Machine-learning estimates, not calculations

At the ML-predicted r²SCAN+rVV10 level, the NiSb$_{2}$(010)/LaCuOSe(101) interface (remark: this method failed a lab check: work of separation) shows an ideal work of separation (W$_{sep}$) of 0.69 J/m^2.

According to ML-predicted r²SCAN+rVV10, P-6m2 MoP(10-10) on Cmcm CaTi2O4(021) has an ideal work of separation (W$_{sep}$) of 2.97 J/m^2.

According to ML-predicted r²SCAN+rVV10, P6322 Ni3N(10-11) on R-3m HgIn(11-20) has an ideal work of separation (W$_{sep}$) of 3.04 J/m^2.

At the ML-predicted r²SCAN+rVV10 level, P4/mmm CoPt(100) on Pm-3m TaIr3(100) shows an ideal work of separation (W$_{sep}$) of 5.69 J/m^2.

At the ML-predicted r²SCAN+rVV10 level, the TaSi$_{2}$(10$\bar{1}$1)/Pt$_{2}$Te$_{3}$(0001) interface shows an ideal work of separation (W$_{sep}$) of 1.05 J/m^2.

According to ML-predicted r²SCAN+rVV10, Li(110) bonded to Ga$_{2}$O$_{3}$(100) (β-gallia structure) (remark: this method failed a lab check: a work of adhesion's change between two substrates) has a separation work of 1.5 J/m^2.

At the ML-predicted r²SCAN+rVV10 level, the ThNi$_{2}$(0001)/YbSi$_{2}$(11$\bar{2}$0) interface shows an ideal work of separation (W$_{sep}$) of 3.66 J/m^2.

According to ML-predicted r²SCAN+rVV10, the CaMoO$_{4}$(001)/KPrO$_{2}$(10$\bar{1}$4) interface has an ideal work of separation (W$_{sep}$) of 0.85 J/m^2.

According to ML-predicted r²SCAN+rVV10, the V$_{3}$B$_{2}$(100)/CaAg(111) interface has an ideal work of separation (W$_{sep}$) of 2.76 J/m^2.

According to ML-predicted r²SCAN+rVV10, the KBr(110)/Cu$_{2}$SnS$_{3}$(010) interface has an ideal work of separation (W$_{sep}$) of 0.37 J/m^2.

According to ML-predicted r²SCAN+rVV10, P6/mmm ZrB2(11-20) on Fm-3m ScS(100) has an ideal work of separation (W$_{sep}$) of 2.54 J/m^2.

According to ML-predicted r²SCAN+rVV10, F-43m BAs(110) on P2/c InTaO4(010) has an ideal work of separation (W$_{sep}$) of 1.5 J/m^2.

According to ML-predicted r²SCAN+rVV10, the ZrS(001)/TiAlN$_{2}$(110) [rock salt (100)] interface has an ideal work of separation (W$_{sep}$) of 1.02 J/m^2.

At the ML-predicted r²SCAN+rVV10 level, R-3m KLaTe2(0001) on Fm-3m GeTe(111) shows an ideal work of separation (W$_{sep}$) of 0.35 J/m^2.

At the ML-predicted r²SCAN+rVV10 level, the Lu(0001)/cubic CuI(100) interface (remark: this method failed a lab check: work of separation) shows an ideal work of separation (W$_{sep}$) of 1.58 J/m^2.

At the ML-predicted r²SCAN+rVV10 level, the TiO(001)/CoSb$_{3}$(110) interface (remark: this method failed a lab check: work of separation) shows an ideal work of separation (W$_{sep}$) of 2.09 J/m^2.

According to ML-predicted r²SCAN+rVV10, the PrH$_{2}$(110)/hexagonal YSi$_{2}$(10$\bar{1}$1) interface has an ideal work of separation (W$_{sep}$) of 1.5 J/m^2.

According to ML-predicted r²SCAN+rVV10, Ca(001) on Y2Si2O7(111) (thortveitite structure) (remark: this method failed a lab check: a work of adhesion's change between two substrates) has a separation work of 1.2 J/m^2.

According to ML-predicted r²SCAN+rVV10, Fm-3m DyH2(110) on Fm-3m Pt(111) has an ideal work of separation (W$_{sep}$) of 3.43 J/m^2.

According to ML-predicted r²SCAN+rVV10, the Ca(110)/Na$_{2}$HgO$_{2}$(110) interface (remark: this method failed a lab check: work of separation) has an ideal work of separation (W$_{sep}$) of 1.94 J/m^2.

According to ML-predicted r²SCAN+rVV10, the NiAl(110)/ZrB$_{2}$(0001) interface has an ideal work of separation (W$_{sep}$) of 4.19 J/m^2.

According to ML-predicted r²SCAN+rVV10, Pt$_{3}$Sn(111) bonded to HfSi$_{2}$(101) (C49 structure) (remark: this method has passed no lab check, and failed one on pairs that react) has a separation work of 3.35 J/m^2.

According to ML-predicted r²SCAN+rVV10, the Ti$_{2}$GaC(0001)/Ru(0001) interface has an ideal work of separation (W$_{sep}$) of 5.6 J/m^2.

At the ML-predicted r²SCAN+rVV10 level, the Na$_{3}$PaF$_{8}$(110)/LiBr(110) interface shows an ideal work of separation (W$_{sep}$) of 0.3 J/m^2.

At the ML-predicted r²SCAN+rVV10 level, Zr(0001) on LaGaO3(120) (orthorhombic perovskite structure) (remark: this method failed a lab check: a work of adhesion's change between two substrates) shows a separation work of 2.94 J/m^2.

According to ML-predicted r²SCAN+rVV10, Fm-3m Rh(100) on I4/mmm La2BiO2(101) has an ideal work of separation (W$_{sep}$) of 2.46 J/m^2.

At the ML-predicted r²SCAN+rVV10 level, the Cu$_{3}$Au(111)/ThIr$_{5}$(11$\bar{2}$1) interface shows an ideal work of separation (W$_{sep}$) of 3.68 J/m^2.

According to ML-predicted r²SCAN+rVV10, the Au(111)/SrZnF$_{4}$(101) interface (remark: this method failed a lab check: work of separation) has an ideal work of separation (W$_{sep}$) of 0.58 J/m^2.

According to ML-predicted r²SCAN+rVV10, the YNi$_{2}$(100)/LuIr$_{2}$(100) interface has an ideal work of separation (W$_{sep}$) of 5.22 J/m^2.

At the ML-predicted r²SCAN+rVV10 level, the body-centered cubic W(100)/PrMg$_{2}$(100) interface shows an ideal work of separation (W$_{sep}$) of 3.48 J/m^2.

At the ML-predicted r²SCAN+rVV10 level, the Al(111)/WSe$_{2}$(0001) interface (remark: this method failed a lab check: work of separation) shows an ideal work of separation (W$_{sep}$) of 0.37 J/m^2.

According to ML-predicted r²SCAN+rVV10, the Ba$_{5}$Nb$_{4}$O$_{15}$(0001)/YOF(0001) interface has an ideal work of separation (W$_{sep}$) of 0.35 J/m^2.